These calculated values have been blurred a little, so none is exact.

In approximate r2SCAN meta-GGA, the segregation energy (from the interior of Si0.75Ge0.25) associated with an interstitial Br atom at the Si0.75Ge0.25-on-Si(110) interface (1.19 x 10^14 cm^-2) (remark: another sort of site lies lower; the alloy is an ordered stand-in) is about -0.01 eV.
Note on Be replacing Al or Ga at the interface of Al0.25Ga0.75N grown on GaN(0001) (2.85 x 10^14 cm^-2): segregation energy (from the interior of Al0.25Ga0.75N) with approximate r2SCAN meta-GGA is about 0.0 eV.
The table lists the approximate r2SCAN meta-GGA segregation energy (from the interior of Si) for interstitial copper at the interface of silicon grown on (001)-oriented Si0.75Ge0.25 (0.83 x 10^14 cm^-2) (remark: the alloy is an ordered stand-in) as -0.03 eV.
In this work, the segregation energy (from the interior of AlAs) for Zn replacing Al or Ga at the interface of AlAs grown on GaAs(001) (1.56 x 10^14 cm^-2) at the approximate HSE06 hybrid DFT level is about -0.24 eV.
In approximate r2SCAN meta-GGA, the segregation energy (from the interior of In0.5Al0.5As) associated with the Te-on-As substitutional defect at the interface of In0.5Al0.5As on (001)-oriented In0.5Ga0.5As (1.44 x 10^14 cm^-2) is -0.3 eV.
Approximate HSE06 hybrid DFT | aluminum replacing germanium or silicon at the interface of Si0.5Ge0.5 grown on (001)-oriented germanium (1.55 x 10^14 cm^-2) (remark: the alloy is an ordered stand-in) | segregation energy (from the interior of Ge) | 0.00 eV
